formula & space group & system & theory & remark & result \\
\hline
SiO₂ with a Zn₃Bi overlayer & - & - & ML-r²SCAN & a learned potential made the glass; this method failed a lab check & effective work function 4.09 eV \\
MgO(100) on a Sr₂Ta₂O₇(010) substrate, coincidence cell 2 & - & - & ML-r2SCAN+rVV10 & this method failed a lab check & work of separation 0.64 J/m² \\
HfSi₂(111)–K(110) interface & - & - & ML-r2SCAN+rVV10 & this method failed a lab check & work of separation 0.95 J/m² \\
orthorhombic TiPt₃Al₂ & Pmmm & - & ML-r²SCAN & - & formation energy -1.03 eV/atom \\
tetragonal Nd₂InGe₂ & P4/mbm & - & ML-r²SCAN & 4f levels left out & estimated band gap 0.00 eV \\
AgCuGaBS4 & P2221 & - & ML-r2SCAN+rVV10, quasi-harmonic to first order & - & mean linear thermal expansion at 300 K by r2SCAN 8.7 10⁻⁶/K \\
monolayer phosphorene on TaS2 & - & - & ML-r2SCAN+rVV10 with HSE06 band edges & this method failed a lab check & electron barrier 1.36 eV \\
monoclinic Cs₂Th₂SnTe₆ & C2/m & (010)-oriented surface, from the bulk band edges & ML-HSE06 & - & ionization energy 4.79 eV \\
tetragonal HfTiGe & P4/mbm & - & ML-r²SCAN & - & bulk modulus 142 GPa \\
monoclinic C₁₀H₁₈N₂O₆Zn₂ & P2₁/c & - & ML-HSE06 & - & estimated band gap 6.46 eV \\
fcc metallic silver & - & dilute-limit Cr incorporation & ML-r²SCAN & - & heat of solution from its element 0.70 eV \\
RbH & Fm-3m & interstitial Rb & ML-r2SCAN with HSE06 band edges & further charges may be stable & transition level above valence band (+1/0) 3.80 eV \\
orthorhombic DySCl & Pmmn & (001)-oriented surface, from the bulk band edges & ML-HSE06 & 4f levels left out & ionization energy 7.62 eV \\
hexagonal Ti (titanium) & P6₃/mmc & dilute-limit Si incorporation & ML-r²SCAN & - & heat of solution from its element -1.37 eV \\
HfO₂ with a crystalline Ta₃V overlayer, with 7 interfacial O atoms per nm² & - & - & ML-r²SCAN & a learned potential made the glass; this method failed a lab check & effective work function 4.05 eV \\
Rb2BaCaBr6 & C2/c & - & ML-r2SCAN+rVV10 & - & formation energy -2.22 eV/atom \\
hexagonal Cs₃AuO (caesium auride oxide) & P6₃/mmc & (101̄0)-oriented surface & ML-r²SCAN & - & ionization energy 3.05 eV \\
monoclinic Sr(NH₃)₂Br₂ & C2/m & temperature: 300 & ML-r2SCAN+rVV10 & - & mean lattice thermal conductivity with one isotope of each element at 300 K by the Boltzmann equation in r2SCAN 1.48 W/(m K) \\
tetragonal Zr₂MoAsPO₁₂ & P4₃2₁2 & Mo_Zr & ML-HSE06 & further charges may be stable & transition level above valence band (0/-1) 3.68 eV \\
CaLaO(BO3) & Pnma & (302) surface & ML-r²SCAN & - & surface energy 0.81 J/m2 \\
orthorhombic Ni₄RhNbO₈ & Cmmm & temp. 300 K & ML-r²SCAN & - & isotopically pure lattice thermal conductivity 12.3 W/(m K) \\
orthorhombic InC & Immm & - & ML-r2SCAN, from the Fermi surface & - & mean plasma frequency 5.88 eV \\
SrGeO3/KNbO3 on KTa0.5Nb0.5O3(001) & - & - & an ML model of a dielectric-dependent hybrid + spin-orbit coupling & this method failed a lab check & electron barrier from the first layer into the second 0.64 eV \\
TiN(100) on a GaSb(110) substrate & - & - & ML-r2SCAN+rVV10 & this method failed a lab check & work of separation 0.73 J/m² \\